Surrogate-model predictions for materials that may not exist (not calculations)

solid solution of chlorine in titanium at a temperature of 550 K / ML-r2SCAN meta-GGA / intergranular segregation free energy: -0.4 eV
solid solution of tantalum in gold at a temperature of 900 K / ML-r2SCAN meta-GGA / intergranular segregation free energy: -0.1 eV
Li in Pd at 700 K / ML-r2SCAN meta-GGA / intergranular segregation free energy: 0.0 eV
solid solution of chromium in copper at a temperature of 850 K / ML-r2SCAN meta-GGA / intergranular segregation free energy: -0.3 eV
solid solution of magnesium in platinum at a temperature of 700 K / ML-r2SCAN meta-GGA / intergranular segregation free energy: 0.0 eV
solid solution of phosphorus in aluminum at a temperature of 550 K / ML-r2SCAN meta-GGA / intergranular segregation free energy: -0.6 eV
solid solution of bromine in platinum at a temperature of 800 K / ML-r2SCAN meta-GGA / intergranular segregation free energy: -0.9 eV
solid solution of zinc in silver at a temperature of 600 K / ML-r2SCAN meta-GGA / intergranular segregation free energy: -0.1 eV
solid solution of mercury in silver at a temperature of 550 K / ML-r2SCAN meta-GGA / intergranular segregation free energy: -0.1 eV
solid solution of zirconium in nickel at a temperature of 550 K / ML-r2SCAN meta-GGA / intergranular segregation free energy: -1.1 eV
solid solution of tin in copper at a temperature of 700 K / ML-r2SCAN meta-GGA / intergranular segregation free energy: -0.6 eV
solid solution of oxygen in silver at a temperature of 800 K / ML-r2SCAN meta-GGA / intergranular segregation free energy: -0.3 eV